Predictions of a model fitted to DFT for real and hypothetical materials (not simulated directly)

We ran ML-r2SCAN+rVV10 with HSE06 band edges on Cmcm ScGe(010) on P63/mmc MgMoN2(10-10) (remark: this method failed a lab check) and found that its Schottky barrier Φ_p is -0.03 eV. When orthorhombic NiGe(101) on top of trigonal BaMg2As2(0001) is calculated with ML-r2SCAN+rVV10 with HSE06 band edges (remark: this method failed a lab check), the Schottky barrier Φ_p is 1.00 eV.